Values estimated by a neural network for known or invented materials

Formula; Case; Method; Remark; (0/-1) CTL above the VBM [eV]
9R perovskite BaSiO3; N incorporated on the O sublattice (N_O); ML-r2SCAN with HSE06 band edges; further charges may be stable; 1.74